- Pt3SmB2 [R-3m]: ML-r2SCAN meta-GGA speed of sound (transverse waves) 2.1 km s⁻¹
- Ba12GaAg6N [P21/c]: ML-r2SCAN meta-GGA width of the hyperbolic region 0.00 eV
- Ca6Si2N [Fm-3m]: ML-r2SCAN meta-GGA stiffness matrix element C44 44 GPa
- Mn2MgTe4 [Fd-3m]: ML-r2SCAN+rVV10 predicted band-gap energy (incl. SOC) 0.0 eV
- Fm-3m SrSe(100) on P42/mnm SnO2(110), fit 4: ML-r2SCAN+rVV10 with HSE06 band edges conduction-band edge of SrSe above that of SnO2 2.6 eV
- Cr8Fe3CoSn3Ge [P4/nmm]: ML-r2SCAN meta-GGA ρλ along the most favorable axis 17 ×10⁻¹⁶ Ω m²
- In0.4375Ga0.5625As0.1875P0.8125/Al0.4375Ga0.5625As0.75P0.25 on In0.3125Ga0.6875P(110): ML-HSE06 + spin-orbit coupling predicted band gap Eg of In0.4375Ga0.5625As0.1875P0.8125 1.8 eV
- Tb3WS9B [P63]: ML-r2SCAN meta-GGA highest electromechanical coupling k² in the thickness-shear mode 3 %
- Nb(110) on W2C(111) (ζ-Fe2N structure): ML-r2SCAN+rVV10 (remark: this method failed a lab check) contact angle 41 °
- TlAlTe3 [C2/m]: ML-r2SCAN+rVV10 volume 35 Å³/atom
- Cr2Mo2V5 [P-1]: ML-r2SCAN meta-GGA Debye temperature 390 K
- Bi3MgNi4La2 [P-4m2]: ML-r2SCAN meta-GGA D_calc 9.1 g/cm^3